Neural-network predictions for materials that may not exist (not simulated directly)

According to ML-r2SCAN shifted to the HSE06 gap, AcLuBiAsO7 (space group C2/m) has a birefringence value (Δn) at λ = 589 nm of 0.06.